# Neural-network predictions for possibly hypothetical materials (not calculations)

[ML-HSEsol] Mg4Hg11SnS16 in I-42m: predicted energy band gap = 0.26 eV
[ML-r²SCAN] YCaPt10 in Pmmm: plasma energy ħω_p = 5.07 eV
[ML-r2SCAN+rVV10 with HSE06 band edges] Fd-3m Si(100) on P-1 CaGe2O5(10-1): ΔE_v (film relative to the substrate) = 3.13 eV
[ML-HSE06] Sr₄CaYCu₄Co₂O₁₄ in C2/m, No. 12: predicted energy band gap = 0.00 eV
[ML-r2SCAN+rVV10] Cs₂SeS₄(001) slab in I4/m, No. 87: surface energy per unit area = 0.26 J m⁻²
[ML-HSE06] Mn₁₀Ni₇Al₁₂O₃₆ in C2/m, No. 12: predicted energy band gap = 3.24 eV
[ML-r²SCAN] Pt₃Li(211) slab in Pm-3m, No. 221: surface energy per unit area = 1.80 J m⁻²
[ML-r2SCAN+rVV10 with HSE06 band edges] monolayer TiS3 on Ga(010) (remark: this method failed a lab check): Φ_Bn = 0.18 eV
[ML-r²SCAN] Ba₂Mg₂Be₄Si₅N₁₂ in P3m1, No. 156: static dielectric constant = 12.4
[ML-HSE06, on the structure from r2SCAN+U] Ba₂NiGeTe₄O₁₃ in R3m, No. 160: high-frequency dielectric constant = 3.83
[ML-r²SCAN] FeInTeO₆(0001) slab in P-31c, No. 163: ionization energy = 7.44 eV
[ML-r2SCAN+rVV10] hexagonal titanium monoselenide (10-10)/monoclinic SrBi₂O₄(100) junction (remark: this method failed a lab check): separation work = 0.27 J m⁻²